A fitted model's guesses for materials that may not exist (not simulated directly)

BaFeSb (P4/nmm) | ML-r2SCAN+rVV10 | states at the Fermi level: 0.391 per eV per atom
LaIrMg (P-62m) | ML-DFT (r2SCAN) | states at the Fermi level: 0.496 per eV per atom
MoAsZn (P1) | ML-DFT (r2SCAN) | states at the Fermi level: 0.257 per eV per atom
GaPd6Si4 (P-6m2, #187) | ML-DFT (r2SCAN) | states at the Fermi level: 0.287 per eV per atom
YNb2Ga2 (I4/mmm, #139) | ML-DFT (r2SCAN) | states at the Fermi level: 0.678 per eV per atom
TiGaGe (Cmcm, #63) | ML-DFT (r2SCAN) | states at the Fermi level: 0.471 per eV per atom
ZnAg6Ge3Au2 (P222_1, #17) | ML-DFT (r2SCAN) | states at the Fermi level: 0.292 per eV per atom
La5Co3Ga2 (I2_13, #199) | ML-DFT (r2SCAN) | states at the Fermi level: 0.88 per eV per atom
Y2Co2SnGeC (Cm, #8) | ML-DFT (r2SCAN) | states at the Fermi level: 0.521 per eV per atom
YNi2Ge2 (I4/mmm) | ML-DFT (r2SCAN) | states at the Fermi level: 0.620 per eV per atom
SrMgIr4 (Cmcm, #63) | ML-DFT (r2SCAN) | states at the Fermi level: 0.78 per eV per atom
YIn2Si2Ir2Au6 (Fm-3m, #225) | ML-DFT (r2SCAN) | states at the Fermi level: 0.372 per eV per atom
MnPd14Zr (P4/mmm) | ML-DFT (r2SCAN) | states at the Fermi level: 0.90 per eV per atom
Hf32MgCu7Ir8 (P-6m2, #187) | ML-DFT (r2SCAN) | states at the Fermi level: 0.83 per eV per atom
Ca7YSi2Pt8 (Pm-3m) | ML-DFT (r2SCAN) | states at the Fermi level: 0.316 per eV per atom
Sc5Al4Zn (P-42m, #111) | ML-DFT (r2SCAN) | states at the Fermi level: 0.462 per eV per atom
FeBe2Al4 (Cmcm, #63) | ML-DFT (r2SCAN) | states at the Fermi level: 0.233 per eV per atom
Y2RuRhPt (Imm2, #44) | ML-DFT (r2SCAN) | states at the Fermi level: 0.569 per eV per atom
Ba3Si2N4 (Imma) | ML-DFT (r2SCAN) | states at the Fermi level: 0.223 per eV per atom
IrTeSe (P3m1, #156) | ML-r2SCAN+rVV10 | states at the Fermi level: 0.653 per eV per atom
Ni6AgAu5 (Cmmm, #65) | ML-DFT (r2SCAN) | states at the Fermi level: 0.83 per eV per atom
Rh5GaSn2 (Pbam, #55) | ML-DFT (r2SCAN) | states at the Fermi level: 0.684 per eV per atom
Mn6Ga2N (P4/mmm) | ML-DFT (r2SCAN) | states at the Fermi level: 0.518 per eV per atom
HgAs2 (Cmcm, #63) | ML-r2SCAN+rVV10 | states at the Fermi level: 0.180 per eV per atom
MnGe (C2/m, #12) | ML-DFT (r2SCAN) | states at the Fermi level: 0.401 per eV per atom
SrZn2Al (Pnma, #62) | ML-DFT (r2SCAN) | states at the Fermi level: 0.397 per eV per atom
Sc4CoPd3 (Cm) | ML-DFT (r2SCAN) | states at the Fermi level: 0.539 per eV per atom
CaMoC2 (Pnma) | ML-DFT (r2SCAN) | states at the Fermi level: 0.321 per eV per atom
ScLaPt8Ga2 (P6/mmm, #191) | ML-DFT (r2SCAN) | states at the Fermi level: 0.393 per eV per atom
V4Ga3Si4Au3 (Pmmm, #47) | ML-DFT (r2SCAN) | states at the Fermi level: 0.359 per eV per atom
LuNiB4 (I4/mmm, #139) | ML-DFT (r2SCAN) | states at the Fermi level: 0.262 per eV per atom
La4RhBi2 (I-42d, #122) | ML-r2SCAN+rVV10 | states at the Fermi level: 0.90 per eV per atom